# Machine-learning estimates (not simulated directly)

crystal, symmetry, case, method, remark, result
Y3IrNiAl2Sn2, Amm2, -, ML-r²SCAN, -, sunlight absorbed by an opaque piece 49.6 %
LiNi2Ge2, I4/mmm, -, ML-r²SCAN, -, reflectance (450 nm) 41.4 %
(OH4)2Ni(OH3)Cl5, I-43m, -, ML-r2SCAN+U+rVV10, -, estimated least direct gap 3.66 eV
GaYRuH6, C2, -, ML-r2SCAN shifted to the HSE06 gap, -, efficiency of an ideal solar cell 0.5 μm thick by direct absorption 8.8 %
U4TcB8Pd3, I4/mmm, -, ML-r²SCAN, -, size of the spin polarisation at Fermi level 0.4 %
Ni3Cu5O8, P4/mmm, -, ML-r2SCAN+U, -, magnetisation 0.000 T
Fr2CsSc3F12, P-6, -, ML-r2SCAN shifted to the HSE06 gap, -, refractive index at 589 nm (across c) 1.53
C17H16N4Sn, P-1, -, ML-r2SCAN+rVV10, -, estimated least direct gap 2.48 eV
NiIr4Zn, Cmmm, -, ML-r²SCAN, -, states at Fermi level 0.82 per eV per atom
Zn3In2Se6, R3, "interstitial H, in the growth regime where the defect forms most readily", ML-r2SCAN+rVV10 with HSE06 band edges, further charges may be stable, formation energy with Fermi level at valence band top (charge +1) 0.24 eV
Ag4P, I4/m, -, ML-r²SCAN, -, resistivity times mean free path 19.6 ×10⁻¹⁶ Ω m²
amorphous Si94H6 at 2.411 g/cm³, -, -, ML-r2SCAN+rVV10, a learned potential made the glass; the potential biases the coordination, mean coordination 4.0